Properties predicted by machine learning:

H2Se4O9 in P-1, no. 2
functional: ML-r2SCAN+rVV10
predicted band gap: 3.81 eV